Machine-learning estimates, not calculations

InP, Sc interstitial in the +3 charge state, zinc-blende; ML-estimated r2SCAN; hopping barrier for long-range diffusion 1.63 eV
ZnS in F-43m, Mo atom at an interstitial site in charge state +4, zinc-blende; ML-estimated r2SCAN; migration barrier 1.45 eV
CaF2 in Fm-3m, migration of interstitial Ta, fluorite-type, charge +2; surrogate r2SCAN; migration barrier 2.2 eV
SiC, Zr on the C site paired with a C vacancy in the -1 charge state, 4H; ML-predicted HSE06; energy barrier for diffusion (excluding formation) 4.46 eV
AlAs in F-43m, mobile interstitial Sb with charge -1, zinc-blende; estimated r2SCAN; energy barrier for diffusion (excluding formation) 0.96 eV
Y3Al5O12 in Ia-3d, interstitially diffusing Co carrying total charge +1, garnet; estimated HSE06; migration barrier 0.62 eV
wurtzite ZnO, Sr on Zn moving with a neighbouring V_Zn [-2]; surrogate HSE06; hopping barrier for long-range diffusion 1.49 eV
GaP in F-43m, 0 state of mobile interstitial S, zinc-blende; ML-r2SCAN; diffusion barrier 1.08 eV
rock-salt MgO, Te on interstitial sites with charge +2; ML-predicted r2SCAN; migration barrier 1.22 eV
LiTaO3 in R3c, +2 state of S atom at an interstitial site, rhombohedral; surrogate r2SCAN; migration barrier 1.13 eV
C54 TiSi2, O_Si-V_Si pair; surrogate r2SCAN; migration barrier 1.05 eV
polar orthorhombic HfO2, interstitially diffusing Mg carrying total charge 0; ML-estimated r2SCAN; migration barrier 1.87 eV
rutile SnO2, interstitial Fe atoms in the +3 charge state; surrogate r2SCAN; diffusion barrier 0.53 eV
ZrO2 in P42/nmc, iron migration by the interstitial mechanism, tetragonal, charge +2; surrogate HSE06; migration barrier 2.24 eV
Al2O3, mobile interstitial As [0], corundum; ML-HSE06; migration barrier 1.57 eV
WS2 in P63/mmc, Hf interstitial [+4], bulk 2H; ML-r2SCAN; migration energy 1.58 eV
β-Ga2O3, Cr on interstitial sites [0]; ML-r2SCAN; hopping barrier for long-range diffusion 0.34 eV
Si2N2O in Cmc21, interstitial F atoms [+1], orthorhombic; surrogate HSE06; activation energy for migration 1.85 eV
SnO, 0 state of Mo in interstitial configuration, tetragonal; ML-predicted r2SCAN; hopping barrier for long-range diffusion 1.07 eV
TaC in Fm-3m, As hopping via vacancies, rock-salt, on C's site, paired with a vacancy of C; surrogate r2SCAN; migration energy 4.02 eV
α-quartz SiO2, Br_int, q = +1; ML-estimated HSE06; hopping barrier for long-range diffusion 0.58 eV
GeO2 in P42/mnm, Br migration by the vacancy mechanism, rutile, on O's site, paired with a vacancy of O, charge +3; surrogate r2SCAN; migration enthalpy 2.51 eV
Si3N4 in P63/m, migration of interstitial Fe, β-phase, charge +2; ML-estimated HSE06; migration energy 0.51 eV
Ge, -1 state of Nb in interstitial configuration, diamond-cubic; ML-predicted r2SCAN; migration barrier 1.44 eV